These calculated values have been blurred a little, so none is exact

m-HfO2, W_Hf-O_i complex / approximate HSE (remark: W_Hf–O_i(-2) is lower with its parts further apart) / (-/2-) level's depth below the conduction band minimum 1.65 eV